Output of a DFT surrogate for known or invented materials.

crystal, space group, functional, remark, result
Hf2V2Rh, I4/mmm, ML-r2SCAN meta-GGA, -, modulus of elasticity in shear 65 GPa
amorphous SiO2/HfO2 with an oxide layer of 75% Tl and 25% Sc, -, ML-r2SCAN meta-GGA, a learned potential made the glass; this method failed a lab check; the HfO2 is largely crystalline, V_t shift -1.001 V
Bi2Mg6O9, P-3, ML-r2SCAN meta-GGA, -, electron effective mass 0.79 m0
"CdxMg1−xS (x = 0.9375)/InxGa1−xP (x = 0.8125) heterostructure, strained to GaAs (001)", -, ML-HSE06 + SOC, this method failed a lab check, VBM of the first layer relative to the second layer -1.01 eV
Zr2VS4(101) surface, C2, ML-r2SCAN meta-GGA, -, E_vac − E_F 4.10 eV
Mg2ZnSeS2, Cmc21, ML-G0W0 with spin-orbit coupling, -, predicted band-gap energy 4.58 eV
Ga2TeSe2, Cc, ML-r2SCAN meta-GGA, -, r2SCAN electronic dielectric constant 7.81
AsVO4, P21/c, ML-r2SCAN+U, -, modulus of elasticity in shear 48.6 GPa